Rough figures, taken from calculations and perturbed at random

[approximate HSE] monoclinic hafnium dioxide (P2_1/c), Ca_{Hf}-N_{O} pair: pairing energy for (Ca_{Hf}-N_{O})′′ from Ca_{Hf}′′ + N_{O}× (positive if bound) = -0.21 eV